{"formula": "single-layer MoSe2 contacted by Ti(0001)", "xc": "ML-r2SCAN+rVV10", "ideal work of separation (unrelaxed) [J m-2]": 2.0}
{"formula": "monoclinic ordered SiGeMoAs2.4P3.6", "sg": "#6", "case": "neutral molybdenum vacancy defect, μ_Mo at the Mo-rich limit", "xc": "ML-r2SCAN+rVV10", "defect formation enthalpy ΔHf [eV]": 4.2}
{"formula": "monoclinic Hf5Al2Ga6OsO2", "sg": "#8", "case": "(010) slab", "xc": "ML-r²SCAN", "vacuum work function [eV]": 4.1}
{"formula": "monoclinic Y3Pd2Zn", "sg": "#11", "xc": "ML-r²SCAN", "K0 [GPa]": 78}